# Values estimated by a neural network for known or invented materials

Calculations on the (010) surface of Ni2ZrGe (Cmcm) with ML-r²SCAN yield a surface formation energy of 1.9 J/m². Calculations on Bi3N(10-10) (P6_3/mmc) with ML-r2SCAN+rVV10 yield a surface formation energy of 0.3 J/m².